Surrogate-model predictions for possibly hypothetical materials (not calculations)

ML-r2SCAN predicts that ScAu3Zn2 (P-3m1) has a shear modulus of 22.0 GPa.
ML-r²SCAN+U on a learned potential's paths gives diffusion of interstitial Na in trigonal Na14Zn2O9 (sodium zinc oxide) (P-3) (ion charge: 1, path: the easiest) an activation energy for migration of 0.62 eV.